# A fitted model's guesses for materials that may not exist (not calculations)

Compound & Method & Remark & Electron barrier [eV] \\
\hline
silicon (001)–yttrium dodecaboride interface, with Al segregation & ML-r2SCAN with HSE06 band edges & this method failed a lab check & 0.44 \\
zinc sulfide (001)–Nb$_{3}$Au interface & ML-r2SCAN with HSE06 band edges & this method failed a lab check & 1.18 \\
zinc selenide (110)–V$_{3}$Pt interface & ML-r2SCAN with HSE06 band edges & this method failed a lab check & 0.84 \\
zinc oxide (0001)–ditantalum boride interface & ML-r2SCAN with HSE06 band edges & this method failed a lab check & -0.67 \\
aluminum nitride (10-10)–nickel diantimonide interface & ML-r2SCAN with HSE06 band edges & this method failed a lab check & 2.78 \\
β-Ga$_{2}$O$_{3}$ (100)–RhIn interface & ML-r2SCAN with HSE06 band edges & this method failed a lab check & 0.46 \\
gallium nitride (10-10)–Pd$_{5}$B$_{2}$ interface & ML-r2SCAN with HSE06 band edges & this method failed a lab check & 0.94 \\
InAlAs$_{2}$ (001)–YIr interface & ML-r2SCAN with HSE06 band edges & this method failed a lab check & 0.26 \\
gallium nitride (0001)–YNi interface & ML-r2SCAN with HSE06 band edges & this method failed a lab check & 0.75 \\
AuZn on β-Ga2O3(100) & ML-r2SCAN with HSE06 band edges & this method failed a lab check & 0.45 \\
silicon (001)–ZrZn$_{2}$ interface & ML-r2SCAN with HSE06 band edges & this method failed a lab check & 0.24 \\
indium arsenide (001)–NbRh interface & ML-r2SCAN with HSE06 band edges & this method failed a lab check & -0.35 \\
gallium nitride (10-10)–Ni$_{4}$B$_{3}$ interface & ML-r2SCAN with HSE06 band edges & this method failed a lab check & 0.87 \\
AlGaN$_{2}$ (10-10)–Cu$_{3}$Se$_{2}$ interface & ML-r2SCAN with HSE06 band edges & this method failed a lab check & 2.19 \\
O-terminated diamond (111)–Pd$_{5}$B$_{2}$ interface & ML-r2SCAN with HSE06 band edges & this method failed a lab check & 3.35 \\
Nb4N5 on c-BN(110) & ML-r2SCAN with HSE06 band edges & this method failed a lab check & 2.92 \\
aluminum nitride (10-10)–ZrNi$_{3}$ interface & ML-r2SCAN with HSE06 band edges & this method failed a lab check & 2.84 \\
RhAs on diamond(111) & ML-r2SCAN with HSE06 band edges & this method failed a lab check & 4.19 \\
6H-SiC (000-1)–copper diselenide interface & ML-r2SCAN with HSE06 band edges & this method failed a lab check & 1.66 \\
indium phosphide (001)–YAg interface & ML-r2SCAN with HSE06 band edges & this method failed a lab check & 0.01 \\
F-terminated diamond (110)–Nb$_{3}$Te interface & ML-r2SCAN with HSE06 band edges & this method failed a lab check & 0.73 \\
Mo on diamond(110) & ML-r2SCAN with HSE06 band edges & this method failed a lab check & 4.34 \\
AlGaN$_{2}$ (10-10)–TiNi$_{2}$Ga interface & ML-r2SCAN with HSE06 band edges & this method failed a lab check & 1.61 \\
c-BN (001)–dysprosium interface & ML-r2SCAN with HSE06 band edges & this method failed a lab check; 4f levels left out & 3.46 \\
4H-SiC (000-1)–ditantalum boride interface & ML-r2SCAN with HSE06 band edges & this method failed a lab check & 1.28 \\
TiOs on AlSb(110) & ML-r2SCAN with HSE06 band edges & this method failed a lab check & 0.91 \\
Sr5Si3 on c-BN(110) & ML-r2SCAN with HSE06 band edges & this method failed a lab check & 1.92 \\
Ca2In on O-terminated diamond(110) & ML-r2SCAN with HSE06 band edges & this method failed a lab check & 3.61 \\
aluminum nitride (10-10)–ZrCr$_{2}$ interface & ML-r2SCAN with HSE06 band edges & this method failed a lab check & 2.54 \\
3C-SiC (110)–Zr$_{3}$Cu$_{4}$Si$_{2}$ interface & ML-r2SCAN with HSE06 band edges & this method failed a lab check & 0.42 \\
β-Ga$_{2}$O$_{3}$ (-201)–niobium monoxide interface & ML-r2SCAN with HSE06 band edges & this method failed a lab check & -0.03 \\
Tb on β-Ga2O3(001) & ML-r2SCAN with HSE06 band edges & this method failed a lab check; 4f levels left out & -0.06 \\